Within ML-r2SCAN meta-GGA, tetragonal Ir5Mg2AsB2 (space group P4/mbm) is found to have a wavelength (dip in reflectance) of 600 nm.